Estimates for ideal, clean interfaces

When P63/mmc Ti2GaN(0001) on P42/mnm MgH2(101) is calculated with ML-predicted r²SCAN+rVV10 (remark: this method failed a lab check: work of separation), the ideal work of separation is 2.75 J/m2.

We ran ML-predicted r²SCAN+rVV10 on monoclinic indium niobate (110) grown on rhombohedral manganese titanate (101̄4) and found that its ideal work of separation is 1.84 J/m2.

When cubic YPt₃ (100) grown on D0a Cu₃Al (001) is calculated with ML-predicted r²SCAN+rVV10, the ideal work of separation is 3.85 J/m2.

We ran ML-predicted r²SCAN+rVV10 on I4/mmm TiAl3(112) on Fm-3m SrO(100) (remark: this method failed a lab check: work of separation) and found that its ideal work of separation is 1.14 J/m2.

When tetragonal Ta₂Ni (101) grown on trigonal BaMg₂P₂ (0001) is calculated with ML-predicted r²SCAN+rVV10 (remark: this method failed a lab check: work of separation), the ideal work of separation is 2.99 J/m2.

We ran ML-predicted r²SCAN+rVV10 on tetragonal Mo₃B₂ (201) grown on tetragonal zinc tin arsenide (110) (remark: this method failed a lab check: work of separation) and found that its ideal work of separation is 2.2 J/m2.

When monoclinic niobium diantimonide (201̄) grown on Chevrel-phase Mo₃Te₄ (101̄1) is calculated with ML-predicted r²SCAN+rVV10, the ideal work of separation is 0.69 J/m2.

We ran ML-predicted r²SCAN+rVV10 on P63/mmc ScTe(10-10) on I4/m Nb4N5(100) and found that its ideal work of separation is 1.25 J/m2.

When H-phase Ti₂AlN (101̄0) grown on ζ-Fe2N-type ditungsten carbide (101) is calculated with ML-predicted r²SCAN+rVV10, the ideal work of separation is 3.39 J/m2.

When Pnnm FeAs2(010) on C2/m Ca3V2O8(11-2) is calculated with ML-predicted r²SCAN+rVV10, the ideal work of separation is 0.48 J/m2.

We ran ML-predicted r²SCAN+rVV10 on orthorhombic cobalt monoboride (110) grown on tetragonal titanium aluminide (110) and found that its ideal work of separation is 4.51 J/m2.

When I4/mcm Cr5B3(112) on P6/mmm Li3N(11-20) is calculated with ML-predicted r²SCAN+rVV10 (remark: this method failed a lab check: work of separation), the ideal work of separation is 3.25 J/m2.

We ran ML-predicted r²SCAN+rVV10 on orthorhombic Ba₂PdF₆ (100) grown on tetragonal barium peroxide (001) and found that its ideal work of separation is 0.64 J/m2.

When tetragonal NbRu (110) grown on cubic SrMg (100) is calculated with ML-predicted r²SCAN+rVV10, the ideal work of separation is 2.59 J/m2.

We ran ML-predicted r²SCAN+rVV10 on Al(001) on N-ended TaN(0001) (tungsten carbide structure) (remark: this method has passed no lab check, and failed one on pairs that react) and found that its ideal work of separation is 4.77 J/m2.

We ran ML-predicted r²SCAN+rVV10 on cubic dititanium carbide (111) grown on cubic tantalum nitride (100) and found that its ideal work of separation is 3.96 J/m2.

When a film of rhodium (111) on indium tantalate (1̄11) is calculated with ML-predicted r²SCAN+rVV10 (remark: this method failed a lab check: a work of adhesion's change between two substrates), the ideal work of separation is 1.47 J/m2.

When trigonal nickel ditelluride (0001) grown on cubic carbon (111) is calculated with ML-predicted r²SCAN+rVV10 (remark: this method failed a lab check: work of separation), the ideal work of separation is 2.35 J/m2.

When face-centered cubic platinum (111) grown on orthorhombic Zr₂Se (010) is calculated with ML-predicted r²SCAN+rVV10, the ideal work of separation is 4.51 J/m2.

When orthorhombic Ti₆Ge₅ (010) grown on tetragonal niobium arsenide (001) is calculated with ML-predicted r²SCAN+rVV10, the ideal work of separation is 3.89 J/m2.

We ran ML-predicted r²SCAN+rVV10 on a film of ruthenium aluminide (110) on lead(II) oxide (001) (remark: this method failed a lab check: a work of adhesion's change between two substrates) and found that its ideal work of separation is 0.95 J/m2.

We ran ML-predicted r²SCAN+rVV10 on A15 Nb₃Au (100) grown on α-W (110) and found that its ideal work of separation is 5.11 J/m2.

We ran ML-predicted r²SCAN+rVV10 on Cmcm BaPd(010) on I-42d CuAlS2(101) (remark: this method failed a lab check: work of separation) and found that its ideal work of separation is 1.25 J/m2.

We ran ML-predicted r²SCAN+rVV10 on rhombohedral magnesium cyanamide (011̄2) grown on rhombohedral RbSmO₂ (101̄4) and found that its ideal work of separation is 0.59 J/m2.